* ScPaS3 in C2/m: ML-DFT (r2SCAN) volume 22.1 Å³ per atom
* PuAmIn4F22 in P-3m1: ML-r2SCAN shifted to the HSE06 gap refractive index at 589 nm 1.59